Within ML-r2SCAN+rVV10, La2CuPtO6 (P21/c) is found to have a G of 50 GPa. Within ML-r2SCAN+rVV10, In5Nb4O9 (Pmmm) is found to have a formation energy per atom of -2.01 eV atom⁻¹. Within ML-DFT (r2SCAN), the (11-23) surface of Mn3Ir25 (R3) is found to have a surface energy of 2.57 J/m². Au solute in Cu at 700 K was studied in ML-DFT (r2SCAN), where its grain-boundary segregation free energy ΔG_seg equals -0.32 eV. A neutral N vacancy in Ba5Ag2N2 (C2/m) (N-rich) was studied in ML-DFT (r2SCAN), where its energy of formation equals 1.05 eV. Within ML-r2SCAN+rVV10, a-Sn0.61Si0.39O1.172N0.552 (remark: a learned potential made the glass) is found to have a mass density (ρ) of 5.15 g/cc. Within ML-r2SCAN+rVV10, CsK4Hf2BS10 (Pm) is found to have a formation energy per atom of -1.38 eV atom⁻¹. Within ML-r2SCAN+rVV10, the Au(100)/GeSe(100) interface (remark: this method failed a lab check) is found to have a work of separation of 1.01 J/m². Within ML-DFT (r2SCAN), Nd3CuSiS7 (P63) (remark: 4f levels left out) is found to have an estimated bandgap energy of 1.97 eV. amorphous 40.8La2O3·35.2ZrO2·23.9SnO2 was studied in ML-DFT (r2SCAN) (remark: a learned potential made the glass), where its ε(0) equals 23.0. a crystalline Ti3TaN4/a-HfO2 gate stack, with 7 interfacial O atoms per nm² was studied in ML-DFT (r2SCAN) (remark: a learned potential made the glass; this method failed a lab check), where its metal gate effective work function equals 5.37 eV. Within ML-r2SCAN+rVV10, Ga2AgLiTe4 (I-4) (300 K) is found to have a lattice contribution to thermal conductivity in the isotopically pure limit of 2.68 W/mK. the TaIr3(100)/TaSi2(0001) interface was studied in ML-r2SCAN+rVV10 (remark: this method failed a lab check), where its work of separation equals 5.90 J/m². Within ML-r2SCAN with hybrid band edges, amorphous Al0.7Ta0.3O1.8 on SiGe (remark: a learned potential made the glass; this method failed a lab check) is found to have a conduction band offset (barrier for electrons) of 1.67 eV. Within ML-DFT (r2SCAN), the V(Ba)[0] defect in barium orthogermanate (Ba2GeO4) (P4_2/ncm) (barium-rich environment) is found to have an energy of formation of 8.99 eV. Within ML-DFT (r2SCAN), VZn3 on top of SiGe(110) is found to have an interfacial energy of 0.93 J/m².